{"formula": "Cl in Mo at 650 K", "xc": "ML-r2SCAN meta-GGA", "free energy change per solute atom on segregation from the bulk to grain boundaries [eV]": -2.2}
{"formula": "Sn in the Cu matrix (T = 900 K)", "xc": "ML-r2SCAN meta-GGA", "free energy change per solute atom on segregation from the bulk to grain boundaries [eV]": -0.6}
{"formula": "Sb in the Cu matrix (T = 750 K)", "xc": "ML-r2SCAN meta-GGA", "free energy change per solute atom on segregation from the bulk to grain boundaries [eV]": -0.7}
{"formula": "Se in the Cu matrix (T = 900 K)", "xc": "ML-r2SCAN meta-GGA", "free energy change per solute atom on segregation from the bulk to grain boundaries [eV]": -0.8}
{"formula": "Zn in the Co matrix (T = 700 K)", "xc": "ML-r2SCAN meta-GGA", "free energy change per solute atom on segregation from the bulk to grain boundaries [eV]": -0.2}
{"formula": "In in the Au matrix (T = 650 K)", "xc": "ML-r2SCAN meta-GGA", "free energy change per solute atom on segregation from the bulk to grain boundaries [eV]": -0.2}
{"formula": "Sc in Ti at 550 K", "xc": "ML-r2SCAN meta-GGA", "free energy change per solute atom on segregation from the bulk to grain boundaries [eV]": -0.1}
{"formula": "Hg in the Al matrix (T = 400 K)", "xc": "ML-r2SCAN meta-GGA", "free energy change per solute atom on segregation from the bulk to grain boundaries [eV]": -0.5}
{"formula": "K-doped hcp-Co at 400 K", "xc": "ML-r2SCAN meta-GGA", "free energy change per solute atom on segregation from the bulk to grain boundaries [eV]": -1.8}
{"formula": "Pt in the W matrix (T = 750 K)", "xc": "ML-r2SCAN meta-GGA", "free energy change per solute atom on segregation from the bulk to grain boundaries [eV]": -1.7}
{"formula": "Ta in the Ti matrix (T = 500 K)", "xc": "ML-r2SCAN meta-GGA", "free energy change per solute atom on segregation from the bulk to grain boundaries [eV]": -0.2}
{"formula": "Sr-doped hcp-Co at 600 K", "xc": "ML-r2SCAN meta-GGA", "free energy change per solute atom on segregation from the bulk to grain boundaries [eV]": -1.9}
{"formula": "Y in Ag at 600 K", "xc": "ML-r2SCAN meta-GGA", "free energy change per solute atom on segregation from the bulk to grain boundaries [eV]": -0.4}
{"formula": "Re in the Pt matrix (T = 600 K)", "xc": "ML-r2SCAN meta-GGA", "free energy change per solute atom on segregation from the bulk to grain boundaries [eV]": 0.0}
{"formula": "K in Pt at 650 K", "xc": "ML-r2SCAN meta-GGA", "free energy change per solute atom on segregation from the bulk to grain boundaries [eV]": -1.3}
{"formula": "Tl in the Pt matrix (T = 700 K)", "xc": "ML-r2SCAN meta-GGA", "free energy change per solute atom on segregation from the bulk to grain boundaries [eV]": -0.4}